Machine-learning estimates, not calculations

surrogate DFT-HSE06 predicts that Hf on Be's site next to La on Be's site in wurtzite BeO in P63mc has an E_bind for Fermi level at the valence band maximum (energy released on pairing) of -1.34 eV.
ML-DFT-HSE06 gives a defect pair of an iron-for-aluminum substitution and a fluorine-for-oxygen substitution in alpha-alumina in R-3c, rhombohedral an E_bind for (F_O-Fe_Al)^3- formed from F_O^- + Fe_Al^2- (energy released on pairing) of 1.35 eV.
surrogate DFT-HSE06 predicts that a defect pair of interstitial nickel and interstitial sodium in diamond cubic silicon has an E_bind for Fermi level in the middle of the gap (energy released on pairing) of 0.06 eV.
ML-predicted DFT-HSE06 gives a defect pair of a fluorine-for-oxygen substitution and a barium-for-hafnium substitution in polar orthorhombic hafnium oxide in Pca21, orthorhombic an E_bind for (Ba_Hf-F_O)^2+ formed from Ba_Hf^+ + F_O^+ (energy released on pairing) of 0.45 eV.
surrogate DFT-HSE06 gives a defect pair of interstitial vanadium and an arsenic-for-oxygen substitution in sinoite (disilicon dinitride oxide) an E_bind for neutral defects (energy released on pairing) of 3.2 eV.
ML-estimated DFT-HSE06 gives a defect pair of interstitial manganese and a gallium-for-silicon substitution in 4H-silicon carbide an E_bind for (Ga_Si-Mn_i)^2+ formed from Ga_Si^0 + Mn_i^2+ (energy released on pairing) of 1.66 eV.
estimated DFT-HSE06 gives a defect pair of a sodium-for-aluminum substitution and an indium-for-aluminum substitution in 2H-aluminum nitride an E_bind for (In_Al-Na_Al)^2- formed from In_Al^0 + Na_Al^2- (energy released on pairing) of -0.07 eV.
ML-predicted DFT-HSE06 predicts that Sr on Cu's site next to Ti on Cu's site in Cu2O in Pn-3m has an E_bind for neutral defects (energy released on pairing) of 1.01 eV.
estimated DFT-HSE06 predicts that a defect pair of a tungsten-for-zirconium substitution and a carbon-for-zirconium substitution in baddeleyite (zirconia) has an E_bind for (C_Zr-W_Zr)^2- formed from C_Zr^2- + W_Zr^0 (energy released on pairing) of 0.64 eV.
surrogate DFT-HSE06 predicts that a defect pair of interstitial nitrogen and a calcium-for-gallium substitution in monoclinic gallium oxide has an E_bind for (Ca_Ga-N_i)^2- formed from Ca_Ga^- + N_i^- (energy released on pairing) of -0.1 eV.
estimated DFT-HSE06 predicts that a defect pair of a bromine-for-oxygen substitution and an aluminum-for-gallium substitution in IGZO in P2/m, monoclinic (compositionally ordered alloy) has an E_bind for (Al_Ga-Br_O)^2+ formed from Al_Ga^0 + Br_O^2+ (energy released on pairing) of 0.04 eV.
ML-estimated DFT-HSE06 gives a defect pair of a fluorine-for-oxygen substitution and a beryllium-for-titanium substitution in antiferrodistortive strontium titanate an E_bind for neutral defects (energy released on pairing) of 2.69 eV.